# Estimates from a network trained on simulations for known or invented materials

When the V<sub>In</sub> defect in Mg<sub>6</sub>In<sub>2</sub>As<sub>3</sub>N<sub>3</sub> (Pna2<sub>1</sub>) is calculated with ML-HSE06 (remark: further charges may be stable), the acceptor level (0/−) above E<sub>v</sub> is 0.65 eV.

When N on Te's site in HgTe2 (Pa-3) is calculated with ML-r²SCAN+rVV10 with HSE06 band edges (remark: further charges may be stable), the acceptor level (0/−) above E<sub>v</sub> is 0.01 eV.

When the O<sub>P</sub> defect in In<sub>3</sub>SbP<sub>2</sub> (Cc) is calculated with ML-r²SCAN+rVV10 with HSE06 band edges (remark: further charges may be stable), the acceptor level (0/−) above E<sub>v</sub> is 0.79 eV.

When the V<sub>Sc</sub> defect in AgCa<sub>2</sub>ScS<sub>4</sub> (I-42m) is calculated with ML-HSE06 (remark: further charges may be stable), the acceptor level (0/−) above E<sub>v</sub> is 1.23 eV.